Values estimated by a neural network for known or invented materials (not first-principles results).

ML-HSE06 gives In on Nd's site in NdOCl (P4/nmm) (remark: further charges may be stable; 4f levels left out) a transition level above valence band (0/-1) of 3.87 eV. ML-r2SCAN+rVV10 gives Hg₂P₂Se₆ (C2/c, monoclinic) a hole mass of 1.11 m_e. ML-r2SCAN+rVV10 predicts that indium vanadium telluride (InV₂Te₆) (C2/m, monoclinic) has an energy of formation of -0.39 eV/atom. ML-r2SCAN predicts that intermetallic Sr₂Au₆Al (Fm3̄m, cubic) has a predicted band gap of 0.00 eV.